A fitted model's guesses for known or invented materials:

| formula | symmetry | case | functional | remark | acceptor ionization energy (0/-) [eV] |
|---|---|---|---|---|---|
| PbIn6Hf(BO3)8 | R-3 | Se on O's site | ML-r²SCAN with HSE06 band edges | further charges may be stable | 3.98 |